Nb (Im-3m), dilute Ba solute by ML-r2SCAN → heat of solution from its element 4.03 eV